Q: What does an ML model of a dielectric-dependent hybrid + spin-orbit coupling give for the interface of SrSn0.25Zr0.75O3 with Ba0.5Ca0.5Zr0.25Hf0.75O3, (001) orientation, at the in-plane lattice constant of SrTiO3 (remark: this method failed a lab check)?
A: The ΔEv (SrZr0.75Sn0.25O3 relative to Ba0.5Ca0.5Zr0.25Hf0.75O3) is -0.1 eV.

Q: What does an ML model of a dielectric-dependent hybrid + spin-orbit coupling give for the interface of Ba0.5Pb0.5Zr0.5Ge0.5O3 with NaNbO3, (001) orientation, at the in-plane lattice constant of SrTiO3 (remark: this method failed a lab check)?
A: The ΔEv (Ba0.5Pb0.5Zr0.5Ge0.5O3 relative to NaNbO3) is 0.7 eV.

Task: estimate the ML model of a dielectric-dependent hybrid + spin-orbit coupling result for KTa0.5Sb0.5O3/SrSnO3 on KTaO3(001) (remark: this method failed a lab check).
Answer: ΔEv (KTa0.5Sb0.5O3 relative to SrSnO3) 0.1 eV

Task: estimate the ML model of a dielectric-dependent hybrid + spin-orbit coupling result for β-Al0.75Ga1.25O3/β-Al1.5In0.25Ga0.25O3 on β-Al0.75In0.5Ga0.75O3(−201) (remark: this method failed a lab check).
Answer: ΔEv (β-Al0.75Ga1.25O3 relative to β-Al1.5In0.25Ga0.25O3) 0.2 eV

Task: estimate the ML model of a dielectric-dependent hybrid + spin-orbit coupling result for β-Al0.75In0.5Ga0.75O3/β-Al1.5In0.25Ga0.25O3 on β-AlGaO3(010) (remark: this method failed a lab check).
Answer: ΔEv (β-Al0.75In0.5Ga0.75O3 relative to β-Al1.5In0.25Ga0.25O3) 0.3 eV

Q: What does an ML model of a dielectric-dependent hybrid + spin-orbit coupling give for the interface of Sr0.5Ba0.5TiO3 with Na0.5K0.5SbO3, (001) orientation, at the in-plane lattice constant of K0.5Ag0.5TaO3 (remark: this method failed a lab check)?
A: The ΔEv (Ba0.5Sr0.5TiO3 relative to K0.5Na0.5SbO3) is 0.8 eV.

Task: estimate the ML model of a dielectric-dependent hybrid + spin-orbit coupling result for the interface of β-AlGaO3 with β-AlGa0.5In0.5O3, (−201) orientation, at the in-plane lattice constant of β-AlGaO3 (remark: this method failed a lab check).
Answer: ΔEv (β-AlGaO3 relative to β-AlIn0.5Ga0.5O3) -0.5 eV

Q: What does an ML model of a dielectric-dependent hybrid + spin-orbit coupling give for the interface of KNb0.75Ta0.25O3 with CaZrO3, (001) orientation, at the in-plane lattice constant of BiInO3 (remark: this method failed a lab check)?
A: The ΔEv (KTa0.25Nb0.75O3 relative to CaZrO3) is 0.7 eV.

Q: What does an ML model of a dielectric-dependent hybrid + spin-orbit coupling give for the interface of Ba0.5Ca0.5Zr0.75Ge0.25O3 with BaSnO3, (001) orientation, at the in-plane lattice constant of LaInO3 (remark: this method failed a lab check)?
A: The ΔEv (Ba0.5Ca0.5Zr0.75Ge0.25O3 relative to BaSnO3) is 0.1 eV.

Task: estimate the ML model of a dielectric-dependent hybrid + spin-orbit coupling result for the interface of Ba0.5Pb0.5Hf0.75Ti0.25O3 with KNbO3, (001) orientation, at the in-plane lattice constant of KNbO3 (remark: this method failed a lab check).
Answer: ΔEv (Ba0.5Pb0.5Hf0.75Ti0.25O3 relative to KNbO3) 0.6 eV

Task: estimate the ML model of a dielectric-dependent hybrid + spin-orbit coupling result for the interface of Sr0.5Pb0.5Sn0.75Ti0.25O3 with YScO3, (001) orientation, at the in-plane lattice constant of SrSnO3 (remark: this method failed a lab check).
Answer: ΔEv (Sr0.5Pb0.5Sn0.75Ti0.25O3 relative to YScO3) 0.5 eV

Q: What does an ML model of a dielectric-dependent hybrid + spin-orbit coupling give for the interface of CaHf0.75Zr0.25O3 with YScO3, (001) orientation, at the in-plane lattice constant of BaTiO3 (remark: this method failed a lab check)?
A: The ΔEv (CaZr0.25Hf0.75O3 relative to YScO3) is -0.6 eV.

Q: What does an ML model of a dielectric-dependent hybrid + spin-orbit coupling give for the interface of β-AlGaO3 with β-Ga1.75In0.25O3, (010) orientation, at the in-plane lattice constant of β-In0.25Ga1.75O3 (remark: this method failed a lab check)?
A: The ΔEv (β-AlGaO3 relative to β-In0.25Ga1.75O3) is 0.1 eV.

Task: estimate the ML model of a dielectric-dependent hybrid + spin-orbit coupling result for the interface of Ag0.5K0.5NbO3 with KSbO3, (001) orientation, at the in-plane lattice constant of KTa0.5Nb0.5O3 (remark: this method failed a lab check).
Answer: ΔEv (K0.5Ag0.5NbO3 relative to KSbO3) 0.6 eV

Q: What does an ML model of a dielectric-dependent hybrid + spin-orbit coupling give for the interface of β-In0.5Al0.5GaO3 with β-Ga0.75Al1.25O3, (001) orientation, at the in-plane lattice constant of β-Ga2O3 (remark: this method failed a lab check)?
A: The ΔEv (β-Al0.5In0.5GaO3 relative to β-Al1.25Ga0.75O3) is 0.4 eV.

Q: What does an ML model of a dielectric-dependent hybrid + spin-orbit coupling give for β-Al1.5Ga0.5O3/β-Al1.25In0.25Ga0.5O3 on β-Ga2O3(001) (remark: this method failed a lab check)?
A: The ΔEv (β-Al1.5Ga0.5O3 relative to β-Al1.25In0.25Ga0.5O3) is -0.1 eV.